## orthorhombic Nb12AuGa3 (Pmmm)
ML-DFT-r2SCAN results
shear modulus: 63 GPa

## Mg(0001)/rock salt-structured BaO(001) interface
ML-r2SCAN+rVV10 with HSE06 band edges results
electron barrier: 0.64 eV

## rhombohedral ordered CaS0.25Se0.75 (R-3m)
ML-DFT-r2SCAN results
shear modulus: 37.7 GPa

## interface of KTa0.5Nb0.5O3 with PbSn0.25Ti0.75O3 grown on NdScO3(001)
an ML model of a dielectric-dependent hybrid+SOC results
remark: this method failed a lab check
electron barrier from the first layer into the second: 0.11 eV

## (210)-oriented cubic Be3ZnSe4 surface (P-43m)
an ML model of the study of adsorption in HSE06+D4 (starting from r2SCAN's structures) results
adsorption energy of CO by HSE06+D4: -0.77 eV

## monoclinic Cu2CdSnTeSe3 (Cm), neutral selenium vacancy defect, Se-rich conditions
ML-r2SCAN+rVV10 results
formation energy: 1.89 eV

## Rb4CuSi2O7 (P-1)
ML-DFT-HSE06 results
electronic permittivity: 2.52

## interface of β-Al1.25In0.25Ga0.5O3 with β-AlIn0.5Ga0.5O3 grown on β-AlIn0.5Ga0.5O3(001)
an ML model of a dielectric-dependent hybrid+SOC results
remark: this method failed a lab check
electron barrier from the first layer into the second: -0.48 eV

## (110)-oriented orthorhombic La3DyPo6 surface (Cmc2_1)
ML-DFT-r2SCAN results
remark: 4f levels left out
ionization energy: 4.71 eV

## orthorhombic SnIr2O6 (Cmmm)
ML-r2SCAN+rVV10 results
formation energy: -1.23 eV/atom

## PbBiO2Cl (Pnma), (001) surface, from the bulk band edges
ML-r2SCAN+rVV10 results
ionization energy: 6.21 eV

## Sn2Ge2Sb5 (P6/mmm)
ML-r2SCAN+rVV10 results
predicted band gap: 0.00 eV